Properties predicted by machine learning for materials that may not exist

Gd4GeO8 (P3m1, #156) by ML-r2SCAN => estimated direct band gap with SOC 4.0 eV